Approximate values from a learned model for materials that may not exist (not first-principles results)

[ML-r²SCAN] LiBa4AgRe2N8 (Pm), (001) surface: IP = 2.7 eV
[ML-r²SCAN] La24Se8S7O21 (101) (I-42m, no. 121): IP = 4.5 eV
[ML-r²SCAN] Cu2MgSiSe2S2 (010) (Pc, no. 7): IP = 5.2 eV
[ML-r²SCAN] K2Se (Fm-3m), (111) surface: IP = 3.5 eV